Surrogate-model predictions

anti-ThCr2Si2-type Gd2BiO2(001) deposited on cubic CaS(100); ML-predicted r2SCAN+rVV10 (remark: this method failed a lab check: work of separation); work of separation 0.99 J/m²
NaCl(001)–Re(0001) interface; ML-predicted r2SCAN+rVV10 (remark: this method failed a lab check: a work of adhesion's change between two substrates); work of separation 0.37 J/m²
orthorhombic RuB2(110) deposited on rhombohedral SrCN2(01-12); ML-predicted r2SCAN+rVV10 (remark: this method failed a lab check: work of separation); work of separation 1.46 J/m²
face-centered cubic Rh(110) deposited on orthorhombic Mo2C(010); ML-predicted r2SCAN+rVV10; work of separation 4.95 J/m²
tetragonal CuAl2(110) deposited on B2 LiTl(110); ML-predicted r2SCAN+rVV10; work of separation 1.44 J/m²
hexagonal Hf5Si3(0001) deposited on cubic HfRu(111); ML-predicted r2SCAN+rVV10; work of separation 5.52 J/m²
orthorhombic Ag3PS4(010) deposited on chalcopyrite-type CuPN2(110); ML-predicted r2SCAN+rVV10; work of separation 0.82 J/m²
Immm Ti3B4(001) on Fm-3m CoSi2(110); ML-predicted r2SCAN+rVV10; work of separation 3.7 J/m²
cubic ZnTe(110) deposited on rhombohedral RbErS2(10-14); ML-predicted r2SCAN+rVV10; work of separation 0.4 J/m²
Nb-ended NbB2(0001)–Pb(001) interface; ML-predicted r2SCAN+rVV10 (remark: this method has passed no lab check, and failed one on pairs that react); work of separation 2.63 J/m²
cubic YPd3(100) deposited on cubic CdSe(100); ML-predicted r2SCAN+rVV10 (remark: this method failed a lab check: work of separation); work of separation 1.68 J/m²
I4/mcm Nb5Si3(101) on Pm-3m TmTl(110); ML-predicted r2SCAN+rVV10; work of separation 2.71 J/m²
tetragonal Hf5Te4(110) deposited on cubic NaBr(100); ML-predicted r2SCAN+rVV10 (remark: this method failed a lab check: work of separation); work of separation 0.34 J/m²
D0a Cu3Al(021) deposited on cubic ScAl3(100); ML-predicted r2SCAN+rVV10; work of separation 2.73 J/m²
InSe(0001) [P-6m2] deposited on t-HfO2(101); ML-predicted r2SCAN+rVV10; work of separation 0.29 J/m²
α-Li2O(111) deposited on trigonal ZrSe2(0001); ML-predicted r2SCAN+rVV10; work of separation 0.35 J/m²
orthorhombic OsP2(101) deposited on tetragonal BiOBr(001); ML-predicted r2SCAN+rVV10; work of separation 0.25 J/m²
cubic V3Sb(100) deposited on hexagonal CdS(11-20); ML-predicted r2SCAN+rVV10 (remark: this method failed a lab check: work of separation); work of separation 2.17 J/m²
orthorhombic ScGe2(010) deposited on orthorhombic K2SO4(001); ML-predicted r2SCAN+rVV10 (remark: this method failed a lab check: work of separation); work of separation 0.52 J/m²
cubic CoSi(111) deposited on hexagonal Ti2InN(0001); ML-predicted r2SCAN+rVV10; work of separation 5.13 J/m²
Fd-3m MgCu2(110) on Pm-3m Ti3InN(110); ML-predicted r2SCAN+rVV10; work of separation 3.57 J/m²
B2 LiTl(111) deposited on trigonal V6C5(0001); ML-predicted r2SCAN+rVV10; work of separation 2.47 J/m²
marcasite-type NiSb2(101) deposited on cubic VN(100); ML-predicted r2SCAN+rVV10; work of separation 1.13 J/m²
P6/mmm YCu5(10-10) on P6322 Ni3N(11-21); ML-predicted r2SCAN+rVV10; work of separation 3.72 J/m²
I4/mcm Co2B(110) on Pm-3m YAg(110); ML-predicted r2SCAN+rVV10; work of separation 3.92 J/m²
tetragonal SrWO4(112) deposited on trigonal Nd2O2S(0001); ML-predicted r2SCAN+rVV10; work of separation 1.05 J/m²
full-Heusler Co2FeAl(100) deposited on tetragonal SnO(001); ML-predicted r2SCAN+rVV10 (remark: this method failed a lab check: work of separation); work of separation 1.97 J/m²
hexagonal YSi2(10-11) deposited on tetragonal Ni2B(110); ML-predicted r2SCAN+rVV10; work of separation 3.62 J/m²
I4/mcm Ta5Si3(211) on P63/mmc BaAgSb(10-10); ML-predicted r2SCAN+rVV10 (remark: this method failed a lab check: work of separation); work of separation 1.64 J/m²
monoclinic TaAs2(10-1) deposited on orthorhombic CsS(010); ML-predicted r2SCAN+rVV10 (remark: this method failed a lab check: work of separation); work of separation 0.54 J/m²
inverse perovskite Ti3AlN(100) deposited on CsCl-type TbMg(100); ML-predicted r2SCAN+rVV10; work of separation 2.51 J/m²
cubic ErNiSb(110) deposited on columbite-type CaNb2O6(010); ML-predicted r2SCAN+rVV10; work of separation 1.15 J/m²